# Output of a DFT surrogate for known or invented materials (not simulated directly)

R-3c Ga2O3(10-11) on P4/nmm LaOBr(001) by ML-r2SCAN+rVV10 with HSE06 band edges → valence band offset (Ga$_{2}$O$_{3}$ relative to LaOBr) -0.98 eV
I4/mmm Ba2ZnN2(001) on Cmcm Al2TiO5(010) by ML-r2SCAN+rVV10 with HSE06 band edges → valence band offset (Ba$_{2}$ZnN$_{2}$ relative to Al$_{2}$TiO$_{5}$) 3.92 eV
cubic KMgF$_{3}$ (100) deposited on orthorhombic ZnSb (100) by ML-r2SCAN+rVV10 with HSE06 band edges → valence band offset (KMgF$_{3}$ relative to ZnSb) -4.34 eV
F-43m ZnSe(110) on I-42d CaGeN2(001), fit 2 by ML-r2SCAN+rVV10 with HSE06 band edges → valence band offset (ZnSe relative to CaGeN$_{2}$) 0.37 eV